Estimates, from a fitted model

compound | ML-estimated Poisson ratio
Hf6Nb4Zr7N3: 0.30
NaAg [Fm-3m]: 0.34
Ni2Au0.1Al0.9B2: 0.28
H9AuC3: 0.31
Re3C2: 0.26
Al(FeO)2: 0.31
NbTiIr: 0.30
ClO: 0.28
HfO: 0.26
Ni2C: 0.35
Ga2Cu3S6O18: 0.27
Ga2AgI6Br: 0.28
NbP0.04N0.96: 0.29
GePt3 [C2/m]: 0.37
Cr0.95Br0.05: 0.23
SrSiCr6C4: 0.23
BaFe1.9Co0.1P2: 0.22
Mo2O: 0.36
BaSc2Al2Se7: 0.25
P4Pd: 0.26
Lu3Fe5O12: 0.29
BaRh2Fe2: 0.34
Ti2IrS: 0.30
La0.92Ce0.08Sb: 0.26
NbC0.7736B0.1934: 0.22
Cu6In5: 0.32
Na3VSb4O13: 0.26
KTl6Te3I19: 0.30
Mg0.98Zn0.02O2H2: 0.18
ZnH8SeO8: 0.31
Si3Mo2Pt2: 0.32
Ce5Si3: 0.24